These calculated values have been blurred a little, so none is exact.

The table lists the approximate HSE06 + spin-orbit coupling conduction-band offset (GaP0.5625Sb0.4375 minus AlP) for AlP/GaP0.5625Sb0.4375 on AlAs0.75P0.25(001) as 0.95 eV.
Estimated conduction-band offset (In0.125Ga0.875As0.3125Sb0.6875 minus In0.25Al0.0625Ga0.6875Sb) for an In0.25Al0.0625Ga0.6875Sb/In0.125Ga0.875As0.3125Sb0.6875 heterostructure on a (110) InAs substrate (approximate HSE06 + spin-orbit coupling): about -0.12 eV.
Based on approximate HSE06 + spin-orbit coupling, the conduction-band offset (Hg0.5625Mg0.4375S0.6875Te0.3125 minus Hg0.6875Mg0.3125Se0.9375Te0.0625) for Hg0.6875Mg0.3125Se0.9375Te0.0625/Hg0.5625Mg0.4375S0.6875Te0.3125 on ZnTe(001) is estimated at 0.32 eV.
The short answer is that the approximate HSE06 + spin-orbit coupling conduction-band offset (GaP minus AlP) for an AlP/GaP heterostructure on a (001) GaP substrate is 0.8 eV.
Within the approximate HSE06 + spin-orbit coupling approximation, the conduction-band offset (InAs minus In0.125Al0.875As0.25Sb0.75) for an In0.125Al0.875As0.25Sb0.75/InAs heterostructure on a (001) GaSb substrate takes the value about -1.08 eV.
Method: approximate HSE06 + spin-orbit coupling; property: conduction-band offset (MgSe minus ZnSe0.5625Te0.4375); structure: a ZnSe0.5625Te0.4375/MgSe heterostructure on a (001) InP substrate; value: 0.10 eV.
According to approximate HSE06 + spin-orbit coupling, the conduction-band offset (MgTe minus Cd0.625Mg0.375Te) for Cd0.625Mg0.375Te/MgTe on CdTe(001) equals about 0.4 eV.
Question: For a Hg0.125Cd0.875S0.5625Te0.4375/Hg0.375Cd0.625Se heterostructure on a (110) ZnTe substrate, what is the conduction-band offset (Hg0.375Cd0.625Se minus Hg0.125Cd0.875S0.5625Te0.4375) in approximate HSE06 + spin-orbit coupling? Answer: about -0.58 eV.
The predicted conduction-band offset (Al0.375Ga0.625Sb minus GaSb) for a GaSb/Al0.375Ga0.625Sb heterostructure on a (110) GaSb substrate, using approximate HSE06 + spin-orbit coupling, is about 0.28 eV.
The approximate HSE06 + spin-orbit coupling result for the conduction-band offset (Hg0.125Mg0.875Te minus MgTe) of a MgTe/Hg0.125Mg0.875Te heterostructure on a (001) CdTe substrate is -0.44 eV.
Evaluating the conduction-band offset (Zn0.375Cd0.625S minus Hg0.0625Zn0.9375Se) for a Hg0.0625Zn0.9375Se/Zn0.375Cd0.625S heterostructure on a (001) GaAs substrate with approximate HSE06 + spin-orbit coupling gives about 0.00 eV.
For reference, the approximate dielectric-dependent hybrid + spin-orbit coupling conduction-band offset (AgNb0.75Sb0.25O3 minus SrTiO3) for SrTiO3/AgNb0.75Sb0.25O3 on AgNb0.75Sb0.25O3(001) (remark: this method failed a lab check: barrier for electrons) is about -0.64 eV.
For a system consisting of a Si0.375Ge0.59375Sn0.03125/Si0.5625Ge0.4375 heterostructure on a (001) Si0.5Ge0.5 substrate, the approximate HSE06 + spin-orbit coupling conduction-band offset (Si0.5625Ge0.4375 minus Si0.375Ge0.59375Sn0.03125) is -0.01 eV.
